* BaIr2Al5 (space group Immm): ML-r2SCAN Young's modulus 101 GPa
* Ba3Mg5In2O11 (space group F-43m): ML-r2SCAN Young's modulus 133 GPa
* Ga2Nb3S6 (space group R32): ML-r2SCAN+rVV10 Young's modulus 74 GPa
* Nb4Ga2Co3Si4 (space group P6/mmm): ML-r2SCAN Young's modulus 292 GPa
* Tm6ReO12 (space group R-3): ML-r2SCAN Young's modulus 187 GPa
* Zr4SeN4O (space group P-3): ML-r2SCAN+rVV10 Young's modulus 187 GPa
* Zr4NbMo12BO48 (space group P31m): ML-r2SCAN+rVV10 Young's modulus 65 GPa
* Na2ThP2 (space group P-3m1): ML-r2SCAN Young's modulus 73 GPa